Estimates only: a machine-learned model predicted what each named method would give, and no value below is a calculation or measurement. Some random noise has been added.

Applied to a complex of a single Sc interstitial and a single B interstitial at nearest-neighbour separation in Si, ML-predicted HSE06 gives the binding energy (cost of moving the two defects far apart, all species neutral) as 2.05 eV.
The short answer is that the ML-predicted r2SCAN relaxed work of separation (impurity left on the energetically preferred surface) for an interface holding 11.8 S atoms per square nanometre between W(110) and fluorite-type CaF2(111) (remark: not checked against measurements) is 0.1 J/m2.
We report the ML-predicted HSE06 interstitial binding energy (relative to the existing neutral cluster and a distant neutral interstitial, positive if bound) for a single Fe interstitial added to a vacancy decorated with four Se on adjacent substitutional sites in germanium as about 1.2 eV.
ML-predicted HSE06 puts the pairwise binding energy for SiGe containing Mn at an interstitial site and Zr substituting for Si as nearest neighbours (remark: all defects neutral) at about 0.64 eV.
Here the defect-pair binding energy (all species neutral, positive for attraction) for a complex of the H_i defect and one Cl atom in an interstitial position at nearest-neighbour separation in rutile SnO2 is given by ML-predicted HSE06 as about 2.3 eV.
The value we adopt for the ML-predicted HSE06 neutral-pair binding energy of an interstitial Co atom immediately neighbouring the W_i defect in silicon is 1.6 eV.
Evaluating the relaxed separation energy per unit area for Ta(110) deposited over 8.2 Zr atoms per square nanometre on Fe2P-type Pd2Si(10-11) (remark: this method has passed no lab check, and failed one on pairs that react) with ML-predicted r2SCAN+rVV10 gives 4.0 J/m2.
When Au(111) deposited over O at 3.0 atoms per nm² on Co-ended FeSi-type CoSi(111) (remark: this method has passed no lab check, and failed one on pairs that react) is treated with ML-predicted r2SCAN+rVV10, the work of separation (relaxed, with the impurity staying on whichever surface gives the lower energy) is 1.88 J/m².
This section concerns one Pd atom in an interstitial position at the interface of amorphous Ta0.7Ga0.3O2.2 on Si(001) (remark: an idealized interface; a learned potential made the glass), whose interface segregation energy in ML-predicted r2SCAN is -1.08 eV.
